Crystal; Symmetry; Case; Functional; E_vac − E_VBM [eV]
CaPbS2; I4_1/amd, no. 141; (103) face; ML-r2SCAN+rVV10; 4.47
HgAsGaS4; Pnma; (001) surface; ML-r2SCAN meta-GGA; 6.09
Cs2CN2; I-42d, no. 122; (100) face; ML-r2SCAN meta-GGA; 2.97
tantala; I4/mmm, no. 139; (110) face; ML-r2SCAN meta-GGA; 6.63
ordered Cs0.5Rb0.5Se; P-62m, no. 189; (11-21) face; ML-r2SCAN+rVV10; 3.13
Ca2AlNbO6; Pmn2_1, no. 31; (230) face; ML-r2SCAN meta-GGA; 6.21
Ca3Ir2O9; R-3c; (0001) surface; ML-r2SCAN meta-GGA; 6.16
Li7Zn4GaN6; C222, no. 21; (101) face; ML-r2SCAN meta-GGA; 3.53